# Learned estimates of DFT results for possibly hypothetical materials (not calculations)

MnPdIrPt in Pmmm, orthorhombic by ML-r²SCAN -> E_f -0.3 eV per atom
Mg0.75Zn0.25S/ZnS0.5Se0.125Te0.375, strained to Si0.375Ge0.625 (001) by ML-HSE06+SOC (remark: this method failed a lab check) -> band offset CBM(second layer) − CBM(first layer) -0.1 eV
melt-quenched amorphous Bi33.9Pb15.2O20.3N30.5 by ML-r²SCAN+rVV10 (remark: a learned potential made the glass) -> elastic modulus 34 GPa
K3SbO in Cm, monoclinic by ML-r²SCAN+rVV10 -> shear modulus 9 GPa
Lu6ThCuBi2C10 in Pm by ML-r²SCAN -> B0 105 GPa
Ag(100)/Bi2Se3 monolayer junction by ML-r²SCAN+rVV10 -> rigid work of separation 0.8 J m-2
Ce3N in P-6m2 by ML-PBEsol+SOC -> bulk resistivity at room temperature 79 μΩ cm
La4V3B3As6N6 in R3m, rhombohedral by ML-HSE06 -> estimated bandgap energy 0.0 eV
Gd2GeO5 in Pnma, orthorhombic, (001) face, from the bulk band edges by ML-r²SCAN -> ionization potential (IP) 5.6 eV
Pd5Se4 in P3m1, trigonal, paired Pd-on-Se and Se-on-Pd antisites, charge: 0 by ML-r²SCAN -> defect formation energy E_form of a closely spaced antisite pair 2.0 eV
InSbSiSe5 in P21/c, monoclinic, (011) face, from the bulk band edges by ML-r²SCAN+rVV10 -> ionization potential (IP) 5.8 eV
Pnma Ru4Si3(010) on P63mc InN(11-20) by ML-r²SCAN+rVV10 (remark: this method failed a lab check) -> ideal work of separation 2.6 J m-2
two-layer MgC2N2S2 slab by ML-r²SCAN+rVV10 (remark: this method failed a lab check) -> W_sep 0.21 J m-2
Cs2NaTaCuF12 in C2/c, monoclinic by ML-r²SCAN -> electron band mass 27 mₑ
Co2VSe3 in P21/m, monoclinic, (101) face by ML-r²SCAN -> WF 5.1 eV
β-Ga1.75In0.25O3/β-In0.5Al1.5O3, strained to β-Al0.5Ga1.5O3 (010) by an ML model of a dielectric-dependent hybrid+SOC (remark: this method failed a lab check) -> band offset CBM(second layer) − CBM(first layer) 1.1 eV
melt-quenched amorphous Si27.9Al14.4O18.5N39.3 by ML-r²SCAN+rVV10 (remark: a learned potential made the glass) -> E_form -1.7 eV per atom
TeF6 in Im-3m by ML-r²SCAN+rVV10 -> electron band mass 0.9 mₑ
CsTmS2 in R-3m, rhombohedral, K(i) defect, in the growth that favours it most by ML-r²SCAN+rVV10 with HSE06 band edges (remark: further charges may be stable) -> formation energy with the Fermi level at midgap 1.1 eV
I41/amd Sn(101) on C2/c LuNbO4(110) by ML-r²SCAN+rVV10 (remark: this method failed a lab check) -> ideal work of separation 0.6 J m-2
Sr0.5Pb0.5Hf0.75Sn0.25O3/PbSn0.25Zr0.75O3, strained to Ba0.5Pb0.5ZrO3 (001) by an ML model of a dielectric-dependent hybrid+SOC (remark: this method failed a lab check) -> band offset VBM(first layer) − VBM(second layer) -0.1 eV
body-centered cubic Ag3PO4(100)/tetragonal XeF2(101) heterointerface by ML-r²SCAN+rVV10 with HSE06 band edges -> band offset VBM(film) − VBM(substrate) 2.0 eV
SrAgCrSe3 in P21/m, monoclinic, at 300 K by ML-r²SCAN -> isotopically pure lattice thermal conductivity 1.2 W m⁻¹ K⁻¹
orthorhombic Ag3PS4(100)/tetragonal SrTiN2(001) junction by ML-r²SCAN+rVV10 (remark: this method failed a lab check) -> ideal work of separation 0.8 J m-2